Surrogate-model predictions for known or invented materials (not first-principles results):

HfO$_{2}$ (100) (polar orthorhombic hafnia structure) with a Ga (010) overlayer
functional: ML-r2SCAN+rVV10
remark: this method failed a lab check
work of separation: 0.88 J/m2

Sr(111) on ZnF2(110) (rutile structure)
functional: ML-r2SCAN+rVV10
remark: this method failed a lab check
work of separation: 1.89 J/m2

CoSi (110) (FeSi structure) with a Ga (010) overlayer
functional: ML-r2SCAN+rVV10
remark: this method failed a lab check
work of separation: 2.23 J/m2

LiTaO$_{3}$ (10−10) (lithium niobate structure) with a Pb (111) overlayer
functional: ML-r2SCAN+rVV10
remark: this method failed a lab check
work of separation: 0.35 J/m2

AlPO$_{4}$ (10−12) (berlinite structure) with a Sn (100) overlayer
functional: ML-r2SCAN+rVV10
remark: this method failed a lab check
work of separation: 0.28 J/m2

In$_{2}$O$_{3}$ (0001) (corundum structure) with an Al (001) overlayer
functional: ML-r2SCAN+rVV10
remark: this method failed a lab check
work of separation: 1.71 J/m2

Rh(001) on TiB(101) (FeB structure)
functional: ML-r2SCAN+rVV10
remark: this method failed a lab check
work of separation: 5.30 J/m2

TaN-terminated TaN (10−11) (tungsten carbide structure) with a Pt$_{3}$Sn (111) overlayer
functional: ML-r2SCAN+rVV10
remark: this method failed a lab check
work of separation: 3.26 J/m2

Al(001) on V-ended V3Si(001) (A15 structure)
functional: ML-r2SCAN+rVV10
remark: this method failed a lab check
work of separation: 3.42 J/m2

CaTiO$_{3}$ (001) (orthorhombic perovskite structure) with a Zn (0001) overlayer
functional: ML-r2SCAN+rVV10
remark: this method failed a lab check
work of separation: 0.65 J/m2

VN (110) (rock salt structure) with an Y (0001) overlayer
functional: ML-r2SCAN+rVV10
remark: this method failed a lab check
work of separation: 3.84 J/m2

AlF$_{3}$ (01−12) (rhombohedral trifluoride structure) with a Zr (0001) overlayer
functional: ML-r2SCAN+rVV10
remark: this method failed a lab check
work of separation: 1.28 J/m2